At the ML-r2SCAN level, SrSb2F10 (#9) shows a conduction-band effective mass of 1.64 m₀.
At the ML-r2SCAN+rVV10 level, BaAg2SiS2Se2 (#5) shows a conduction-band effective mass of 0.274 m₀.
According to ML-r2SCAN+U, Zn3Fe4Mo3W3O24 (#2) has a conduction-band effective mass of 8.4 m₀.
According to ML-r2SCAN, CaGa2Ge2O8 (#15) has a conduction-band effective mass of 0.41 m₀.